* Ca3Sc2N4 (P21/c): ML-r²SCAN electron band mass 0.54 m0
* monoclinic Na2AgSc3Se6 (C2/m): ML-r²SCAN electron band mass 0.89 m0